Approximate values from a learned model for real and hypothetical materials

With ML-r²SCAN, we obtain for neutral Va_V in orthorhombic V12Zn3Al in Pmmm (V-rich) a defect formation energy of 1.93 eV.

Calculations on neutral v_S in orthorhombic Tl2AuTaS4 in Fddd (S-rich) with ML-r²SCAN yield a defect formation energy of 2.30 eV.

With ML-r2SCAN+rVV10, we obtain for neutral v_Se in monoclinic La4Sb3Se in P2/c (Se-rich) a defect formation energy of 5.16 eV.

With ML-r2SCAN+D4, we obtain for neutral v_S in monoclinic BaSrY2S5 in P2_1/m (S-rich) a defect formation energy of 4.37 eV.

Calculations on neutral v_Cu in orthorhombic TlCu3S3 in P2_12_12_1 (Cu-rich) with ML-r²SCAN yield a defect formation energy of 0.28 eV.

With ML-r²SCAN, we obtain for neutral v_O in monoclinic Cs2RbOsO4 in C2 (O-rich) a defect formation energy of 3.28 eV.

With ML-r²SCAN, we obtain for neutral v_Sc in tetragonal ScCo in P4mm (Sc-rich) a defect formation energy of 3.03 eV.

With ML-r²SCAN, we obtain for neutral v_O in cubic Ac2Ir2O7 in Fd-3m (O-rich) a defect formation energy of 3.65 eV.

With ML-r²SCAN, we obtain for neutral v_Fe in rhombohedral ScFe3 in R-3m (Fe-rich) a defect formation energy of 2.12 eV.

Calculations on a neutral P vacancy in Hf5OP4 in Immm (P-rich) with ML-r²SCAN yield a defect formation energy of 3.14 eV.

Calculations on neutral v_O in triclinic AuO(OH) in P-1 (O-rich) with ML-r²SCAN yield a defect formation energy of 1.34 eV.

Calculations on neutral v_O in monoclinic Cr(SO4)2 in C2/m (O-rich) with ML-r2SCAN+U yield a defect formation energy of 0.89 eV.

Calculations on neutral Va_V in orthorhombic VRh in Pmma (V-rich) with ML-r²SCAN yield a defect formation energy of 2.38 eV.

Calculations on a neutral N vacancy in Y15Al4N12 in Cmmm (N-rich) with ML-r²SCAN yield a defect formation energy of 3.99 eV.

With ML-r²SCAN, we obtain for neutral v_Zr in hexagonal ZrCd2 in P6/mmm (Zr-rich) a defect formation energy of 1.60 eV.

Calculations on neutral v_Cu in orthorhombic Si3Pt2CuInSn2 in Imm2 (Cu-rich) with ML-r²SCAN yield a defect formation energy of 0.62 eV.